# Surrogate-model predictions for materials that may not exist

GaMgNa2F7 [C2/c, monoclinic], neutral vacant sodium site, under sodium-rich conditions
functional: ML-r²SCAN
unrelaxed formation energy E_f: 7.4 eV

Ga4ZnS7 [P63/m, hexagonal], neutral vacant gallium site, under gallium-rich conditions
functional: ML-r²SCAN
unrelaxed formation energy E_f: 5.6 eV

MgSi [Cmcm, orthorhombic], neutral vacant magnesium site, under magnesium-rich conditions
functional: ML-r²SCAN
unrelaxed formation energy E_f: 1.20 eV

HfSbO4 [P21/c], neutral Sb vacancy, Sb-rich
functional: ML-r²SCAN
unrelaxed formation energy E_f: 9.5 eV

NiTa2Te5 [Cmcm, orthorhombic], neutral vacant tantalum site, under tantalum-rich conditions
functional: ML-r2SCAN+rVV10
unrelaxed formation energy E_f: 3.67 eV

ZnZrPt2 [Fm-3m, cubic], neutral vacant zirconium site, under zirconium-rich conditions
functional: ML-r²SCAN
unrelaxed formation energy E_f: 3.70 eV

Cr2Ti4C3P3 [C2/c, monoclinic], neutral vacant carbon site, under carbon-rich conditions
functional: ML-r²SCAN
unrelaxed formation energy E_f: 1.89 eV

B8P4Br6 [P-1, triclinic], neutral vacant phosphorus site, under phosphorus-rich conditions
functional: ML-r2SCAN+rVV10
unrelaxed formation energy E_f: 6.0 eV

CaScInIrPtAu [P-62m], neutral Pt vacancy, Pt-rich
functional: ML-r²SCAN
unrelaxed formation energy E_f: 2.13 eV

Cu2AgPS4 [Pmn21, orthorhombic], neutral vacant sulfur site, under sulfur-rich conditions
functional: ML-r²SCAN
unrelaxed formation energy E_f: 2.53 eV

chalcopyrite GaSb0.5As0.5, neutral vacant gallium site, under gallium-rich conditions
functional: ML-r2SCAN+rVV10
unrelaxed formation energy E_f: 3.34 eV

Ta2Sr3NaSbO5 [Imm2, orthorhombic], neutral vacant oxygen site, under oxygen-rich conditions
functional: ML-r²SCAN
unrelaxed formation energy E_f: 6.4 eV

Pt2YSi2 [I4/mmm, tetragonal], neutral vacant silicon site, under silicon-rich conditions
functional: ML-r²SCAN
unrelaxed formation energy E_f: 1.90 eV

NiNb3Ti12La2PN12 [I4mm, tetragonal], neutral vacant titanium site, under titanium-rich conditions
functional: ML-r²SCAN
unrelaxed formation energy E_f: 3.55 eV

beryllium sulfide [P63mc, hexagonal], neutral vacant sulfur site, under sulfur-rich conditions
functional: ML-r²SCAN
unrelaxed formation energy E_f: 5.5 eV

ordered ScSb3Te4.5S1.5 [P21/m, monoclinic], neutral vacant scandium site, under scandium-rich conditions
functional: ML-r2SCAN+rVV10
unrelaxed formation energy E_f: 6.0 eV

Ti4PS5 [C2/m], neutral P vacancy, P-rich
functional: ML-r²SCAN
unrelaxed formation energy E_f: 3.44 eV

AuTa [Fd-3m, cubic], neutral vacant tantalum site, under tantalum-rich conditions
functional: ML-r²SCAN
unrelaxed formation energy E_f: 2.12 eV

BiSbS3 [R3m, rhombohedral], neutral vacant sulfur site, under sulfur-rich conditions
functional: ML-r2SCAN+rVV10
unrelaxed formation energy E_f: 1.90 eV

Mo2SbTe2 [P21/m], neutral Te vacancy, Te-rich
functional: ML-r²SCAN
unrelaxed formation energy E_f: 2.99 eV

ordered ZnS0.2Se0.8 [I-4m2, tetragonal], neutral vacant zinc site, under zinc-rich conditions
functional: ML-r²SCAN
unrelaxed formation energy E_f: 3.98 eV

IrHfCa2O6 [C2/m, monoclinic], neutral vacant iridium site, under iridium-rich conditions
functional: ML-r²SCAN
unrelaxed formation energy E_f: 6.4 eV

Fe8As7N [Pbam, orthorhombic], neutral vacant iron site, under iron-rich conditions
functional: ML-r²SCAN
unrelaxed formation energy E_f: 0.72 eV

ErPd2Si2 [P4/nmm], neutral Pd vacancy, Pd-rich
functional: ML-r²SCAN
unrelaxed formation energy E_f: 2.12 eV